| Compound | Functional | Remark | W_sep [J m⁻²] |
|---|---|---|---|
| cubic Ag(100)/cubic Y2C3(110) junction, coincidence cell 2 | ML-r2SCAN+rVV10 | this method failed a lab check | 1.8 |